To the reader: each result here is what a machine-learned model estimates the named functional would give, not a calculation or measurement. Some random noise has been added.

For the neutral complex binding energy for Sc on the Ge sublattice paired with Bi at a site normally held by Ge at nearest-neighbour distance in SiGe, ordered as zinc blende (the real alloy is random), the estimated HSE06 value is 1.43 eV.
For the pair binding energy (energy of the isolated neutral defects minus that of the neutral pair) for Nb at an interstitial site in the first coordination shell of the B_Si substitutional defect in SiGe, the estimated HSE06 value is 1.4 eV.
For the 1NN complex of F substituting for Ge with an extra Ni atom between lattice sites in SiGe (F-43m), the pair binding energy (neutral charge states, negative if unbound) at the estimated HSE06 level of theory is about 2.08 eV.
The estimated HSE06 value of the interstitial trapping energy for the defect in Ge made by adding the Co interstitial to the dopant-decorated vacancy SnV (remark: all defects neutral) is 2.74 eV.
